Machine-learning estimates, not calculations

With ML-estimated r²SCAN+rVV10, we obtain for the interface between Mg (0001) and baddeleyite-type HfO2 (001) (remark: this method failed a lab check: a work of adhesion's change between two substrates) a work of separation of 1.12 J/m2.
Calculations on SnO2 (100) (P4_2/mnm) deposited on MoSe2 (0001) (P6_3/mmc) with ML-estimated r²SCAN+rVV10 yield a work of separation of 0.33 J/m2.
Calculations on Hf(0001) on V-ended V3Si(111) (A15 structure) with ML-estimated r²SCAN+rVV10 (remark: this method has passed no lab check, and failed one on pairs that react) yield a work of separation of 4.14 J/m2.
With ML-estimated r²SCAN+rVV10, we obtain for PdTe (10-10) (P6_3/mmc) deposited on Rb2SnCl6 (110) (Fm-3m) (remark: this method failed a lab check: work of separation) a work of separation of 0.2 J/m2.
Calculations on Pnma NdScO3(101) on F-43m CdS(100) with ML-estimated r²SCAN+rVV10 yield a work of separation of 1.35 J/m2.
Calculations on Sr (10-10) (P6_3/mmc) deposited on ScS (100) (Fm-3m) with ML-estimated r²SCAN+rVV10 yield a work of separation of 0.86 J/m2.
Calculations on HfH2 (101) (I4/mmm) deposited on BiO2 (100) (C2/c) with ML-estimated r²SCAN+rVV10 (remark: this method failed a lab check: work of separation) yield a work of separation of 2.61 J/m2.
Calculations on Fm-3m KF(100) on P21/m HfSe3(001) with ML-estimated r²SCAN+rVV10 yield a work of separation of 0.24 J/m2.
Calculations on NbB (111) (Cmcm) deposited on Sn (101) (I4_1/amd) with ML-estimated r²SCAN+rVV10 yield a work of separation of 2.38 J/m2.
With ML-estimated r²SCAN+rVV10, we obtain for InGaP2 (100) (P-4m2) [zincblende (110)] deposited on InSb (110) (F-43m) a work of separation of 0.65 J/m2.
Calculations on YH2 (110) (Fm-3m) deposited on LuIr2 (100) (Fd-3m) with ML-estimated r²SCAN+rVV10 yield a work of separation of 3.27 J/m2.
Calculations on Fm-3m K2Te(110) on Fm-3m Li3Sb(110) with ML-estimated r²SCAN+rVV10 yield a work of separation of 0.45 J/m2.